A fitted model's guesses for possibly hypothetical materials (not simulated directly)

- In0.5Al0.5As0.6875Sb0.3125/CdSe on InP(001): ML-HSE06+SOC (remark: this method failed a lab check) conduction band discontinuity ΔE$_c$ (positive if higher in CdSe) -0.73 eV
- amorphous Si65Al35 oxynitride with 11% N: ML-r²SCAN (remark: a learned potential made the glass) static dielectric constant ε$_0$ 5.55
- Ba2WO5 [P1]: ML-r²SCAN (remark: without LO-TO splitting) highest Γ-point phonon frequency 886 cm^-1
- amorphous Al52Mg32Si16 oxide: an ML model of a learned potential mass density (ρ) 2.78 g/cm³
- rhombohedral Bi [R$\bar{3}$m], dilute limit of Mo doping: ML-r2SCAN+rVV10 ΔH$_{sol}$ (elemental solute reference) 3.15 eV
- amorphous S$_{0.59}$Sb$_{0.26}$Ge$_{0.15}$: ML-r2SCAN+D3 (remark: a learned potential made the glass) predicted E$_g$ excluding tail states 1.98 eV
- LaInO$_3$(110) [Pnma] deposited on CrN(100) [Fm$\bar{3}$m]: ML-r2SCAN+rVV10 (remark: this method failed a lab check) work of separation (WoS) 1.60 J m⁻²
- CrCo5 [C2/m]: ML-r²SCAN plasma frequency 4.64 eV